# Estimates from a network trained on simulations for known or invented materials (not first-principles results)

Crystal, Symmetry, Case, Method, Remark, (0/-) charge transition level above the VBM [eV]
Ba4SiTe2, I-42d, Te antisite on the Si site (Te_Si), ML-HSE, further charges may be stable, 1.27
AlHf12N20Sc3, P-1, N self-interstitial (N_i), ML-r²SCAN with HSE06 band edges, further charges may be stable, 1.17